A fitted model's guesses for real and hypothetical materials (not simulated directly):

When a-ZnGePbOx (Zn:Ge:Pb = 39:31:30) is calculated with ML-r2SCAN (remark: a learned potential made the glass), the static dielectric constant ε0 is 14.2. When amorphous Mg52Ag24Al18Ti6 oxide is calculated with ML-r2SCAN (remark: a learned potential made the glass), the static dielectric constant ε0 is 11.8.